Predictions of a model fitted to DFT:

At the ML-r2SCAN+rVV10 and r2SCAN level, Sr₃Si₂N₄ (space group C2/c) shows a conduction-band polaron binding energy of 102 meV.